1. CoCu₂Si₃ (I4/mmm): ML-DFT-r2SCAN G-modulus 65 GPa
2. YNi₅AgSn₂P₆ (P1): ML-r2SCAN+rVV10 G-modulus 53 GPa